# A fitted model's guesses for known or invented materials (not simulated directly)

[ML-HSE06 + spin-orbit coupling] In₀.₄₃₇₅Ga₀.₅₆₂₅As₀.₅Sb₀.₅–Ga₀.₁₂₅In₀.₈₇₅P heterointerface grown on GaSb(001) (remark: this method failed a lab check): hole barrier from the first layer into the second = 0.5 eV
[ML-HSE06 + spin-orbit coupling] In₀.₃₁₂₅Ga₀.₆₈₇₅As₀.₇₅Sb₀.₂₅–InAs heterointerface grown on GaAs₀.₅₆₂₅Sb₀.₄₃₇₅(001) (remark: this method failed a lab check): hole barrier from the first layer into the second = 0.1 eV
[ML-HSE06 + spin-orbit coupling] Al₀.₆₈₇₅Ga₀.₃₁₂₅P₀.₆₂₅Sb₀.₃₇₅–Al₀.₇₅In₀.₂₅As heterointerface grown on In₀.₃₇₅Ga₀.₆₂₅As(001) (remark: this method failed a lab check): hole barrier from the first layer into the second = 0.4 eV
[ML-HSE06 + spin-orbit coupling] GaSb–In₀.₈₁₂₅Al₀.₁₈₇₅As₀.₇₅Sb₀.₂₅ heterointerface grown on AlSb(001) (remark: this method failed a lab check): hole barrier from the first layer into the second = 0.4 eV
[ML-HSE06 + spin-orbit coupling] MgS0.125Se0.875/In0.375Al0.5Ga0.125As on InP(110) (remark: this method failed a lab check): hole barrier from the first layer into the second = -1.8 eV
[ML-HSE06 + spin-orbit coupling] GaAs–Al₀.₆₈₇₅In₀.₃₁₂₅P heterointerface grown on GaP(001) (remark: this method failed a lab check): hole barrier from the first layer into the second = 1.0 eV
[ML-HSE06 + spin-orbit coupling] Hg0.125Cd0.875S0.875Se0.125/In0.875Ga0.125P on GaSb(001) (remark: this method failed a lab check): hole barrier from the first layer into the second = -0.7 eV
[ML-HSE06 + spin-orbit coupling] GaAs0.1875Sb0.8125/Al0.5Ga0.5As0.3125Sb0.6875 on InAs0.875P0.125(001) (remark: this method failed a lab check): hole barrier from the first layer into the second = 0.3 eV
[ML-HSE06 + spin-orbit coupling] In0.25Ga0.75As/GaAs0.3125Sb0.6875 on MgS0.3125Se0.6875(001) (remark: this method failed a lab check): hole barrier from the first layer into the second = -0.6 eV
[ML-HSE06 + spin-orbit coupling] GaSb–Hg₀.₀₆₂₅Zn₀.₁₂₅Cd₀.₈₁₂₅Se heterointerface grown on InAs(110) (remark: this method failed a lab check): hole barrier from the first layer into the second = 1.4 eV
[ML-HSE06 + spin-orbit coupling] In0.5Ga0.5P/In0.1875Al0.8125As on InP(001) (remark: this method failed a lab check): hole barrier from the first layer into the second = 0.1 eV
[ML-HSE06 + spin-orbit coupling] In₀.₆₂₅Ga₀.₃₇₅As₀.₉₃₇₅P₀.₀₆₂₅–Ga₀.₇₅In₀.₂₅P heterointerface grown on InP(001) (remark: this method failed a lab check): hole barrier from the first layer into the second = 0.1 eV
[ML-HSE06 + spin-orbit coupling] Ge₀.₃₁₂₅Si₀.₆₈₇₅–Ge₀.₅Si₀.₅ heterointerface grown on Si(001) (remark: this method failed a lab check): hole barrier from the first layer into the second = -0.2 eV
[ML-HSE06 + spin-orbit coupling] Al0.9375Ga0.0625As0.0625Sb0.9375/Zn0.4375Cd0.5625S0.5625Se0.0625Te0.375 on GaSb(001) (remark: this method failed a lab check): hole barrier from the first layer into the second = 0.7 eV
[ML-HSE06 + spin-orbit coupling] In0.6875Ga0.3125As/InAs0.875P0.125 on In0.46Al0.54As(001) (remark: this method failed a lab check): hole barrier from the first layer into the second = 0.0 eV
[ML-HSE06 + spin-orbit coupling] Ge/Si0.8125Ge0.1875 on Si(001) (remark: this method failed a lab check): hole barrier from the first layer into the second = 0.9 eV